Machine-learning estimates, not calculations

## hexagonal lanthanum oxide (P-3m1, trigonal), gallium dopant on a lanthanum site neighboring a carbon dopant on an oxygen site (GaLa–CO)
ML-hybrid DFT (HSE06) results
complex binding energy for neutral pair from neutral constituents (positive means attraction): 1.35 eV